Compound	Symmetry	Functional	Result
Zn3Ni3AgAu3	Pmm2	ML-DFT (r2SCAN)	interband ε2 at 3 eV 11.0
NbHfMg₁₄	Amm2, No. 38	ML-DFT (r2SCAN)	elastic anisotropy index Aᵁ 1.22
CdCs₄Br₆	R-3c, No. 167	ML-r²SCAN+rVV10 and r²SCAN	⟨ħω_LO⟩ 15.3 meV
Mg2Cu3GeH4O8	Pc	ML-r²SCAN+U	saturation magnetisation μ_0M_s 0.009 T